Q: What does ML-DFT-r2SCAN give for In10As3Se3 (space group P-62m)?
A: The θD is 183 K.

Q: What does ML-r²SCAN+rVV10 give for a-SrHfON (26.6 at.% Sr, 20.1 at.% Hf, 26.7 at.% O and 26.7 at.% N) (remark: a learned potential made the glass)?
A: The average cation CN is 5.31.

Task: estimate the ML-r²SCAN+rVV10 result for Mn8Cu3Sb6F52 (space group P21/c).
Answer: magnetization 0.154 T

Task: estimate the ML-DFT-r2SCAN result for Mg2In6PdPt4Rh3 (space group P-1).
Answer: absorptive part of the interband relative permittivity at 0.75 eV 43.5

Q: What does ML-DFT-HSE06 give for AgPtSbO2 (space group Cmc21)?
A: The estimated minimum direct band gap is 1.33 eV.

Q: What does ML-r²SCAN+U give for BiGe11O20 (space group P-1)?
A: The stiffness matrix element C11 is 92 GPa.

Q: What does ML-r²SCAN shifted to the HSE06 gap give for the rubidium zinc rhodium fluoride RbZnRhF6 (space group Imma)?
A: The η_max of an ideal 0.5 μm thick solar cell (direct transitions only) is 0.4 %.

Q: What does ML-r²SCAN+rVV10 give for a-Cu-Si-H (38 at.% Si and 19 at.% H, balance Cu, 1.886 g/cm3) (remark: a learned potential made the glass)?
A: The average distance between bonded atoms is 2.244 Å.